Machine-learning estimates, not calculations

ML-HSE06 run on monoclinic HfO2, C substituting for O next to the Be_i defect (remark: shallow levels aren't counted) finished: CBM-referenced depth of ε(+8/+6) = 4.11 eV